Machine-learning estimates, not calculations

* alpha-Al2O3 in R-3c, N at a site normally held by O paired with the Cl interstitial at nearest-neighbour distance: ML-predicted HSE06 (remark: shallow levels aren't counted) +4/+2 level below the conduction band minimum 7.49 eV